Estimates, from a fitted model

For each compound: ML-estimated κ_L [W/(m K)]; ML-estimated highest phonon frequency [cm⁻¹]; ML-estimated melting point T_m [K]; ML-estimated formation enthalpy [eV/atom]
Y₀.₀₂As₀.₉₈S (space group Fm3̄m) is 1.49, 364, 642, -0.18
GeTeS is 2.15, 383, 813, -0.26
YTl2Pt5 is 1.56, 200, 1626, -0.56
Zn₀.₀₇InAg₀.₉₃Se₂ (space group I4̄2d) is 0.460, 225, 1148, -0.47
Nd₀.₈₅Fe₃.₂Co₀.₈Sb₁₂ is 1.19, 254, 1133, -0.20
Ta0.94Al3Sc0.06 is 10.9, 365, 1928, -0.32
Sr₀.₉₂₁₂Ba₀.₀₁₈₈Fe₄Sb₁₂.₀₈ is 1.76, 244, 1142, -0.19
Al0.18CuBi0.82Se2 is 0.95, 293, 1002, -0.39
PdNiTb is 3.99, 235, 1508, -0.66
In₂Ca₅H₆ is 3.72, 833, 1078, -0.50
LiAlS₂ is 10.9, 466, 1498, -1.5
Eu0.72Sr0.24Fe4Sb11.94 is 1.52, 252, 1151, -0.21
GaVRu2 is 8.8, 259, 1991, -0.49
NdPAu is 2.91, 257, 1737, -1.1
Cu₂SrSe₂ is 1.55, 194, 1418, -1.0
In0.75Fe0.25Sb is 2.81, 190, 749, -0.10
Sr3Si2P4 is 2.84, 504, 1651, -1.0
BaCd2Bi2 is 1.30, 117, 920, -0.48
Cu₂BeGeSe₄ is 4.46, 505, 1210, -0.46
Sn₃Ni is 1.97, 202, 825, -0.19
SnHgAg₂Te₄ is 0.51, 183, 854, -0.15
Ta₀.₈₁Co₀.₉₅Ru₀.₀₅Sb is 2.58, 286, 1650, -0.29
SnHgK₂Te₄ is 0.402, 195, 916, -0.63
CoSi₀.₉Ge₀.₁ is 6.8, 445, 1560, -0.46